Values estimated by a neural network for real and hypothetical materials (not calculations)

* SnV2CS2 (space group P-3m1): ML-r²SCAN dielectric loss factor ε″ at 633 nm wavelength 16.7
* Y2Ag4FeGa3 (space group P-4m2): ML-r²SCAN dielectric loss factor ε″ at 633 nm wavelength 12.1
* Zr5Bi2 (space group C2/c): ML-r²SCAN dielectric loss factor ε″ at 633 nm wavelength 21.9
* Y4Ga2GePd2 (space group Pmn21): ML-r²SCAN dielectric loss factor ε″ at 633 nm wavelength 17.0
* Sc8Al3Zn9Co3Pt4 (space group P-1): ML-r²SCAN dielectric loss factor ε″ at 633 nm wavelength 20.3
* Ca3Au2Sb3 (space group Cmcm): ML-r²SCAN dielectric loss factor ε″ at 633 nm wavelength 14.9
* FeCoSb2 (space group P4/mmm): ML-r²SCAN dielectric loss factor ε″ at 633 nm wavelength 21.0
* La2Au4Ga3Ge (space group P-4m2): ML-r²SCAN dielectric loss factor ε″ at 633 nm wavelength 18.3
* FeMo4Al3 (space group I4/mcm): ML-r²SCAN dielectric loss factor ε″ at 633 nm wavelength 27.7
* Sr3SmZn3 (space group Cmmm): ML-r²SCAN dielectric loss factor ε″ at 633 nm wavelength 11.5
* Sr4HfMgPd3Rh3 (space group P63/mmc): ML-r²SCAN dielectric loss factor ε″ at 633 nm wavelength 15.8
* Ti2VCo3 (space group P-3m1): ML-r²SCAN dielectric loss factor ε″ at 633 nm wavelength 19.6
* LaRu2SbGe (space group Cmcm): ML-r²SCAN dielectric loss factor ε″ at 633 nm wavelength 16.2
* AuHg15 (space group P-6m2): ML-r²SCAN dielectric loss factor ε″ at 633 nm wavelength 28.0
* SeRuZn3 (space group C2/m): ML-r²SCAN dielectric loss factor ε″ at 633 nm wavelength 14.1
* Ta2Fe6C (space group Cmmm): ML-r²SCAN dielectric loss factor ε″ at 633 nm wavelength 25.0